A fitted model's guesses for materials that may not exist (not calculations):

Calculations on melt-quenched amorphous Nb₁₈As₃₁Se₅₁ (at.%) with ML-r²SCAN+rVV10 (remark: a learned potential made the glass) yield a formation energy of -0.34 eV/atom.

Calculations on a film of Be₃Tl on a-Al₂O₃ with ML-DFT (r2SCAN) (remark: a learned potential made the glass; this method failed a lab check) yield an effective work function of 3.63 eV.

Calculations on Ge (100) covered by La₄Rh₃ with ML-r²SCAN with HSE06 band edges (remark: this method failed a lab check) yield an electron barrier of 0.26 eV.

Calculations on TiTaMnCo in #99 with ML-DFT (r2SCAN) yield a resistivity at 300 K of 19.5 μΩ cm.

Calculations on a (202̄1)-oriented W₂Ga₂C surface in #194 with an ML model of the study of adsorption in HSE06+D4 (starting from r²SCAN's structures) yield an adsorption energy of H by HSE06+D4 of -0.83 eV.

Calculations on R-3m RbNdSe2(0001) on Pcca BiGaO3(100) with ML-r²SCAN+rVV10 with HSE06 band edges (remark: 4f levels left out) yield a valence offset (film less substrate) of 2.36 eV.

Calculations on single-layer SnSe/PdTe₂ with ML-r²SCAN+rVV10 with HSE06 band edges (remark: this method failed a lab check) yield an electron barrier of 1.09 eV.

With an ML model of a dielectric-dependent hybrid with spin–orbit coupling, we obtain for the junction between BaSnO₃ and CaSnO₃, (001) orientation, at the in-plane lattice constant of BiYO₃ (remark: this method failed a lab check) a hole barrier from the first layer into the second of 0.17 eV.

With ML-r²SCAN+rVV10 with HSE06 band edges, we obtain for Hᵢ in Sn(IO₃)₄ in #2 (remark: further charges may be stable) a transition level above valence band (+1/0) of 2.83 eV.

With ML-DFT (r2SCAN), we obtain for Hf and Ti on each other's sites in HfTi3O8 in P1 (charge: 0) an energy to exchange two nearby atoms of -0.13 eV.

With ML-DFT (r2SCAN), we obtain for melt-quenched amorphous Ge₅₁As₁₀Se₃₉ (at.%) (remark: a learned potential made the glass) a static dielectric constant of 20.4.

With ML-vdW-DF3-opt2, we obtain for BiAsOSe₂ in #160 a formation energy of -0.54 eV/atom.

With ML-r²SCAN+rVV10, we obtain for a film of W (110) on MoC (101̄0) (remark: this method failed a lab check) a work of separation of 6.05 J/m².

With ML-r²SCAN and PBEsol+U, we obtain for Nd₄MnOSe₆ in #186 a static dielectric constant of 23.7.

Calculations on amorphous Ta51Si41Ti8 oxide with an ML model of a learned potential yield a density of 4.65 g/cm³.

Calculations on In0.5Al0.5As0.875Sb0.125/In0.75Al0.25P on AlSb(001) with ML-HSE06 with spin–orbit coupling (remark: this method failed a lab check) yield a hole barrier from the first layer into the second of 0.25 eV.

Calculations on a dilute solid solution of zinc in fcc Au with ML-DFT (r2SCAN) yield a heat of solution from its element of -0.53 eV.

Calculations on ordered Hg₀.₂Zn₀.₈Te in #160 with ML-HSE06+D3 yield a formation energy of -0.46 eV/atom.

Calculations on the (112) surface of GaInAs2 in P-4m2 (from the bulk band edges) with ML-DFT (r2SCAN) yield an ionization potential of 5.01 eV.

With ML-r²SCAN with HSE06's shift, we obtain for melt-quenched amorphous Ag₁₀Ge₃₆Sb₁₃Te₄₁ (at.%) (remark: a learned potential made the glass; this method failed a lab check) a predicted Tauc gap of 0.27 eV.

With ML-r²SCAN+U and HSE06, we obtain for CrOsF₆ in #2 an electronic permittivity of 2.96.

Calculations on Ba2Sb2TiNb2O12 in R-3m with ML-hybrid DFT (HSE06) yield a formation energy of -2.52 eV/atom.

With ML-DFT (r2SCAN), we obtain for Ba₂Rh₃CuSb₄ in #194 a predicted band gap of 0.00 eV.

Calculations on a (041)-oriented TmAuAl₂ surface in #63 with ML-DFT (r2SCAN) yield a work function of 3.79 eV.

Calculations on Mg2MnFeCu3AgO9 in Immm with ML-hybrid DFT (HSE06) yield a predicted band gap of 1.59 eV.

With ML-r²SCAN with HSE06 band edges, we obtain for Sᵢ in AgCu₃S₂ in #166 (remark: further charges may be stable) a transition level above valence band (0/-1) of 1.48 eV.

With ML-vdW-DF3-opt2, we obtain for RhSbS₃ in #148 a predicted band gap of 0.15 eV.

Calculations on a (111̄)-oriented AuBS₂ surface in #15 with ML-r²SCAN+rVV10 yield an ionization potential of 5.88 eV.

With ML-DFT (r2SCAN), we obtain for Mg₃CrN₄ in #121 (remark: without LO-TO splitting) a highest zone-center phonon of 839 cm-1.

With ML-DFT (r2SCAN), we obtain for neutral Vac_Pd in Ta₄PtPd₂ in #180 (palladium-rich environment) a formation energy of 2.74 eV.

Calculations on a (112)-oriented YSiPt₂ surface in #139 with an ML model of the study of adsorption in HSE06 (starting from r²SCAN+rVV10's structures) yield an adsorption energy of CO by HSE06 of -1.17 eV.

Calculations on a (301)-oriented Ga₅In₄ surface in #139 with an ML model of the study of adsorption in HSE06 (starting from r²SCAN's structures) yield an adsorption energy of H by HSE06 of 0.39 eV.